ML-r²SCAN+rVV10 with HSE06 band edges gives the Sn(100)–single-layer BiOI interface (remark: this method failed a lab check) a φBn of -0.34 eV.

ML-r²SCAN+rVV10 with HSE06 band edges predicts that monolayer PtTe2 on Ni(100) (remark: this method failed a lab check) has a φBn of 0.99 eV.

ML-r²SCAN+rVV10 with HSE06 band edges predicts that the Sn(100)–single-layer MoSSe (Se side down) interface (remark: this method failed a lab check) has a φBn of 0.84 eV.

ML-r²SCAN+rVV10 with HSE06 band edges gives the Ir(111)–single-layer α-In2Se3 (octahedral In down) interface (remark: this method failed a lab check) a φBn of -0.28 eV.

ML-r²SCAN+rVV10 with HSE06 band edges predicts that the Sn(100)–single-layer h-BN interface (remark: this method failed a lab check) has a φBn of 2.83 eV.

ML-r²SCAN+rVV10 with HSE06 band edges gives the HfN(100)–single-layer h-BN interface (remark: this method failed a lab check) a φBn of 0.75 eV.

ML-r²SCAN+rVV10 with HSE06 band edges gives monolayer GaS on Y(0001) (remark: this method failed a lab check) a φBn of 1.59 eV.

ML-r²SCAN+rVV10 with HSE06 band edges predicts that the Td-WTe2–single-layer MoS2 interface (remark: this method failed a lab check) has a φBn of 0.52 eV.

ML-r²SCAN+rVV10 with HSE06 band edges predicts that the RuO2(110)–single-layer α-In2Se3 (octahedral In down) interface (remark: this method failed a lab check) has a φBn of 0.10 eV.

ML-r²SCAN+rVV10 with HSE06 band edges predicts that monolayer SnSe on NiSi2(111) (remark: this method failed a lab check) has a φBn of 0.82 eV.

ML-r²SCAN+rVV10 with HSE06 band edges predicts that the Ti2CCl2–single-layer SnS2 interface (remark: this method failed a lab check) has a φBn of 0.25 eV.

ML-r²SCAN+rVV10 with HSE06 band edges gives the In(101)–single-layer PtTe2 interface (remark: this method failed a lab check) a φBn of 0.60 eV.